Surrogate-model predictions

At the estimated HSE level, substitutional antimony next to sodium in an interstitial position (Sb(Ge)–Naᵢ) in diamond-cubic germanium (space group Fd3̄m, No. 227) shows a pair binding energy (Sb(Ge)• + Naᵢ• + 2 e⁻ -> (Sb(Ge)-Naᵢ)×, energy cost of separating the pair) of -0.03 eV. According to ML-predicted HSE, hydrogen in an interstitial position next to vanadium in an interstitial position in ferroelectric orthorhombic hafnium(IV) oxide has a pair binding energy (neutral pair from neutral constituents, energy cost of separating the pair) of 2.31 eV.